Surrogate-model predictions

β-Ga2O3, Sc at a Ga site beside Li substituting for Ga
functional: estimated HSE06
binding energy (positive if they attract) (between neutral defects): 0.18 eV

wurtzite ZnO, Cd on Zn's site next to In on Zn's site
functional: ML-HSE06
energy gain upon Cd_Zn(0) + In_Zn(+1) → Cd_Zn–In_Zn(+1): 0.04 eV

wurtzite AlN, complex of one Hf atom in place of a host Al atom and Mn substituting for Al at nearest-neighbour separation
functional: ML-estimated HSE06
binding energy (positive if they attract) (Hf_Al(+1) + Mn_Al(-1) → Hf_Al–Mn_Al(0)): 0.75 eV

monoclinic HfO2 (P21/c), nearest-neighbor pair of substitutional Sr on the Hf sublattice and a Mn_Hf substitution
functional: estimated HSE06
binding energy (positive if they attract) (Mn_Hf(+1) + Sr_Hf(0) → Mn_Hf–Sr_Hf(+1)): 0.79 eV

θ-Al2O3, interstitial Co next to interstitial Na
functional: ML-HSE06
binding energy of the +3 complex: -0.96 eV

silicon, N on the Si sublattice immediately neighbouring the Li interstitial
functional: ML-predicted HSE06
complex binding energy for total charge 0: 1.23 eV

zinc-blende GaAs, substitutional Lu on the Ga sublattice paired with Se substituting for As
functional: ML-predicted HSE06
binding energy in the neutral charge state: 0.18 eV

wurtzite GaN (P63mc), Ca on Ga's site next to Sb on Ga's site
functional: estimated HSE06
binding energy of the +1 complex: 0.93 eV

fluorite CaF2, Si at a site normally held by Ca with one Nb atom in place of a host Ca atom as its nearest neighbour
functional: estimated HSE06
neutral-state association energy: 1.15 eV

diamond, F at a C site paired with Te in place of one C atom
functional: ML-predicted HSE06
binding energy (Fermi level at mid-gap): 5.84 eV

bixbyite In2O3, nearest-neighbor pair of niobium replacing an indium atom and bromine in place of one oxygen atom
functional: surrogate HSE06
binding energy (positive if they attract) (between neutral defects): -0.7 eV

3C-SiC (F-43m), La atom occupying a Si site next to a H atom at an interstitial site
functional: ML-HSE06
energy released by the reaction La_Si(0) + H_i(+1) → La_Si–H_i(+1): 1.31 eV

anatase TiO2, substitutional Si on the O site immediately neighbouring interstitial Cu
functional: estimated HSE06
energy released by the reaction Si_O(+4) + Cu_i(+1) → Si_O–Cu_i(+5): 0.16 eV

β-Si3N4, interstitial Be next to interstitial O
functional: surrogate HSE06
complex binding energy, Be_i(+2) + O_i(-2) → Be_i–O_i(0): 3.87 eV

α-quartz SiO2 (P3221), single K atom replacing Si immediately neighbouring Hf substituting for Si
functional: ML-predicted HSE06
energy released by the reaction Hf_Si(0) + K_Si(0) → Hf_Si–K_Si(0): 1.09 eV

monoclinic ZrO2 (P21/c), Hf on the Zr site beside Cl in place of one O atom
functional: ML-HSE06
complex binding energy, Cl_O(-1) + Hf_Zr(0) → Cl_O–Hf_Zr(-1): 0.16 eV